Wherever a method is named below, the value is a machine-learned estimate of what it would give, not a calculation or measurement. Some random noise has been added.

Within ML-estimated r2SCAN, the relaxed work of adhesion for Au(111) on SrMoO4(001) (scheelite structure) with B at 1 monolayer coverage between them (remark: not checked against measurements) comes to 0.7 J/m2.
ML-estimated r2SCAN segregation energy (negative when the best interface site is more stable than a site inside the semiconductor) for one Fe atom in an interstitial position at the interface between Pt3In and Si(110) (remark: an idealized interface): about -1.8 eV.
Modelling a defect pair in bulk 2H-MoS2 with Al on the Mo sublattice next to the Sb_Mo substitutional defect with ML-estimated HSE06, one finds that the binding energy (separated minus paired, all defects neutral) is about -0.01 eV.
What does ML-estimated HSE06 give for the pair binding strength (energy by which the neutral pair lies below its separate neutral constituents) of an extra Hf atom between lattice sites as a nearest neighbour of the C-on-Al substitution in θ-Al2O3? 5.74 eV.
In the case of TaSi2(11-21) (C40 structure) covered first with N at an areal density of 6.1 nm^-2 and then with Pb(001) (remark: this method has passed no lab check, and failed one on pairs that react), the work of separation (relaxed separated slabs minus the joined interface, per unit area, with the impurity on its preferred side) from ML-estimated r2SCAN+rVV10 is about 0.7 J/m².
Evaluating the interstitial trapping energy (energy before capture minus energy after, neutral charge states throughout) for Si containing the Au interstitial attached to a monovacancy with three Be substituted in its first shell with ML-estimated HSE06 gives about 4.6 eV.
For Ba on the Hf sublattice with the O monovacancy as its nearest neighbour in Hf0.5Zr0.5O2 in hafnia's polar orthorhombic form, with Hf and Zr in alternate (001) planes, the neutral-pair binding energy at the ML-estimated HSE06 level of theory is about 6.4 eV.
For reference, the ML-estimated HSE06 defect binding energy (pair and separate parts all uncharged, positive means bound) for substitutional Sb on the Ge site and a single Zr interstitial side by side in Ge (Fd-3m) is 0.6 eV.
What does ML-estimated r2SCAN give for the interfacial dopant segregation energy of the Au_i defect at the plane of contact between Yb (fcc) and Si(001) (remark: an idealized interface)? -4.4 eV.
This section concerns β-Ga2O3 with one S atom in place of a host O atom sitting right next to an extra Co atom between lattice sites (remark: all defects neutral), whose pair binding energy in ML-estimated HSE06 is -0.24 eV.
ML-estimated HSE06 | AlAs with the Cu_i defect sitting right next to S at a site normally held by As | pair binding strength (energy by which the neutral pair lies below its separate neutral constituents) | 0.3 eV
What does ML-estimated HSE06 give for the interstitial-to-cluster binding energy of a vacancy decorated with two N on adjacent substitutional sites in Ge (Fd-3m) with a single Pd interstitial attached (remark: all defects neutral)? 2.5 eV.
Q: What is the ML-estimated HSE06 complex binding energy (sum of the two neutral formation energies minus that of the neutral pair) for a defect pair in SiGe, ordered as zinc blende (the real alloy is random) with the As-on-Ge substitution next to the Sc_i defect? A: 0.4 eV.
The short answer is that the ML-estimated r2SCAN energy of segregation (dopant at the optimal interface site minus dopant in the semiconductor) for C on the Ge sublattice placed at the Rh-on-Ge(001) interface (remark: an idealized interface) is about -0.3 eV.
For Hf occupying one In site adjacent to one Pd atom in place of a host In atom in zinc-blende InP, the defect-pair binding energy (all species neutral, positive for attraction) expected from ML-estimated HSE06 is 0.7 eV.
Property: relaxed separation energy per unit area; system: the interface between CuPd(110) and RuO2(100) (rutile structure) containing H impurities at 9.3e14 cm⁻² (remark: this method has passed no lab check, and failed one on pairs that react); ML-estimated r2SCAN+rVV10 value: 1.38 J/m2.
